# Learned estimates of DFT results for known or invented materials (not simulated directly)

1. monoclinic KFeSe2 (space group C2/c): ML-r2SCAN+rVV10 and HSE06 ion-clamped dielectric constant 5.4
2. orthorhombic Ag2Se (space group Cmcm): ML-DFT (r2SCAN) ion-clamped dielectric constant 10
3. triclinic PtMo7Se16 (space group P1): ML-hybrid DFT (HSE06) ion-clamped dielectric constant 14
4. AgAs3S6 (space group P2/c): ML-hybrid DFT (HSE06) ion-clamped dielectric constant 8